# Values estimated by a neural network for real and hypothetical materials

Task: estimate the ML-r²SCAN result for tetragonal BaAg2Sr2O4 (space group P4/nbm, no. 125).
Answer: predicted electronic band gap 2.0 eV

Q: What does ML-r2SCAN+rVV10 give for monoclinic CuZr2Se4 (space group P2/m, no. 10)?
A: The predicted electronic band gap is 0.0 eV.

Task: estimate the ML-r2SCAN+rVV10 result for Ra4AcAsTe4 (space group I4/m).
Answer: predicted electronic band gap 1.3 eV

Task: estimate the ML-r2SCAN+rVV10 result for rhombohedral Mg8ZrSi7Te24 (space group R-3, no. 148).
Answer: predicted electronic band gap 1.1 eV